junction between MgSTe (56.25% Te) and In0.1875Al0.8125As0.75Sb0.25, strained to AlAs0.5Sb0.5 (001) / ML-HSE06 + SOC (remark: this method failed a lab check) / CBO (In0.1875Al0.8125As0.75Sb0.25 relative to MgS0.4375Te0.5625) -0.2 eV
OsSb2(010) (Pnnm)/Cs2Se3(110) (Cmc21) heterostructure / ML-r2SCAN+rVV10 with HSE06 band edges / VBO (OsSb2 relative to Cs2Se3) 0.0 eV